ML estimates (not calculations):

Q: What does ML-r2SCAN+rVV10 with HSE06 band edges give for orthorhombic SiSe2(110) deposited on Sb2SiO5(110) [Cmc21], fit 2?
A: The VBO (SiSe2 relative to Sb2SiO5) is -0.05 eV.

Q: What does ML-r2SCAN+rVV10 with HSE06 band edges give for cubic SiGe(110) deposited on cubic KZnF3(100), fit 3?
A: The VBO (SiGe relative to KZnF3) is 3.55 eV.

Q: What does ML-r2SCAN+rVV10 with HSE06 band edges give for tetragonal Cs2HgO2(101) deposited on monoclinic TaON(11-1)?
A: The VBO (Cs2HgO2 relative to TaON) is 2.10 eV.

Q: What does ML-r2SCAN+rVV10 with HSE06 band edges give for cubic KCl(100) deposited on cubic LiI(100), fit 2?
A: The VBO (KCl relative to LiI) is -2.08 eV.

Task: estimate the ML-r2SCAN+rVV10 with HSE06 band edges result for cubic CsF(100) deposited on hexagonal AcCl3(11-20), fit 2.
Answer: VBO (CsF relative to AcCl3) 1.19 eV

Task: estimate the ML-r2SCAN+rVV10 with HSE06 band edges result for orthorhombic Ag2GeO3(011) deposited on monoclinic GeS2(001).
Answer: VBO (Ag2GeO3 relative to GeS2) 1.37 eV

Task: estimate the ML-r2SCAN+rVV10 with HSE06 band edges result for cubic BaS(100) deposited on orthorhombic SrH2(100).
Answer: VBO (BaS relative to SrH2) -0.01 eV

Task: estimate the ML-r2SCAN+rVV10 with HSE06 band edges result for cubic CaO(100) deposited on trigonal GeO2(01-11), fit 2.
Answer: VBO (CaO relative to GeO2) 1.50 eV

Q: What does ML-r2SCAN+rVV10 with HSE06 band edges give for SiO2(001) [P41212] deposited on cubic NaBr(110)?
A: The VBO (SiO2 relative to NaBr) is -2.04 eV.

Q: What does ML-r2SCAN+rVV10 with HSE06 band edges give for trigonal AlPO4(0001) deposited on rhombohedral AlF3(10-11)?
A: The VBO (AlPO4 relative to AlF3) is 2.90 eV.

Task: estimate the ML-r2SCAN+rVV10 with HSE06 band edges result for rhombohedral YOF(0001) deposited on tetragonal SrHBr(001).
Answer: VBO (YOF relative to SrHBr) -0.84 eV

Task: estimate the ML-r2SCAN+rVV10 with HSE06 band edges result for orthorhombic Na3AgO2(011) deposited on cubic Rb2SnCl6(111).
Answer: VBO (Na3AgO2 relative to Rb2SnCl6) 2.97 eV